ZnHfF6 (space group Fm-3m), (111) slab, from the bulk band edges | ML-HSE06 hybrid DFT | E_vac − E_VBM 11.43 eV
BeCdSi2As4 (space group I-4), (100) surface, from the bulk band edges | ML-r2SCAN meta-GGA | E_vac − E_VBM 5.18 eV
NbSi4N7 (space group P1), (10-2) surface, from the bulk band edges | ML-r2SCAN meta-GGA | E_vac − E_VBM 6.03 eV
KGaF6 (space group R-3), (11-20) surface, from the bulk band edges | ML-r2SCAN meta-GGA | E_vac − E_VBM 10.25 eV
TiO2 (space group Pbca), (121) slab, from the bulk band edges | ML-HSE06 hybrid DFT | E_vac − E_VBM 8.41 eV
BiMnVO5 (space group P-1), (100) slab, from the bulk band edges | ML-r²SCAN+U | E_vac − E_VBM 4.99 eV
Ca3Hf4CdO12 (space group Pnma), (111) surface, from the bulk band edges | ML-r2SCAN meta-GGA | E_vac − E_VBM 6.02 eV
Nb2Fe2SnTe (space group P-4m2), (116) slab, from the bulk band edges | ML-r²SCAN+rVV10 | E_vac − E_VBM 4.33 eV